ML-r2SCAN+rVV10 gives C12H24Br2SnN24O6 (P-1) a longitudinal sound speed of 3.65 km/s.
ML-r2SCAN+rVV10 predicts that Zn5In2S8 (C2) has a longitudinal sound speed of 4.75 km/s.
ML-r²SCAN predicts that K2NaCo(CO)6 (P21/c) has a longitudinal sound speed of 4.07 km/s.
ML-r2SCAN+U gives CaCu2TeO6 (R3) a longitudinal sound speed of 6.01 km/s.
ML-r²SCAN gives Ti2Ni2AuBi (Ibam) a longitudinal sound speed of 4.33 km/s.
ML-r2SCAN+U gives Na3MgAg3F8 (Pmmm) a longitudinal sound speed of 4.39 km/s.
ML-r²SCAN predicts that Ca2Ru12P7 (P-6) has a longitudinal sound speed of 6.50 km/s.
ML-r²SCAN predicts that Ca2La3Pt2 (C2/m) has a longitudinal sound speed of 3.06 km/s.
ML-r²SCAN predicts that Ir2GeSi (P21) has a longitudinal sound speed of 4.89 km/s.
ML-r²SCAN predicts that V9O21(AsO4) (C2) has a longitudinal sound speed of 5.76 km/s.
ML-r²SCAN predicts that Y2MgNi2 (Cmmm) has a longitudinal sound speed of 4.53 km/s.
ML-r²SCAN gives Mg2Ti3Co4PIr (P-62m) a longitudinal sound speed of 5.92 km/s.
ML-r²SCAN gives LaFe2Zn (R-3m) a longitudinal sound speed of 4.00 km/s.
ML-r²SCAN gives SrLa3Al8In2Ge6 (P21/c) a longitudinal sound speed of 4.56 km/s.
ML-r2SCAN+U gives NiAlBO4 (Pnma) a longitudinal sound speed of 9.15 km/s.
ML-r²SCAN predicts that Y12Ni6Ga (Pm) has a longitudinal sound speed of 4.08 km/s.
ML-r2SCAN+U predicts that Mn2NiSeO6 (C2/c) has a longitudinal sound speed of 6.41 km/s.
ML-r²SCAN gives Si2Ta3Ru (P4/mmm) a longitudinal sound speed of 5.33 km/s.
ML-r²SCAN predicts that Ba3Al10In (Immm) has a longitudinal sound speed of 4.98 km/s.
ML-r2SCAN+rVV10 gives Cs3MnSi2S9 (P-43m) a longitudinal sound speed of 3.19 km/s.
ML-r²SCAN gives KMg(SO4)F (C2/c) a longitudinal sound speed of 5.85 km/s.
ML-r²SCAN gives Ta2CoAu (P4/nmm) a longitudinal sound speed of 4.22 km/s.
ML-r²SCAN gives BaPdCuAg (R3m) a longitudinal sound speed of 3.40 km/s.
ML-r2SCAN+U predicts that Ag2Ni2RhO6 (C2/m) has a longitudinal sound speed of 4.68 km/s.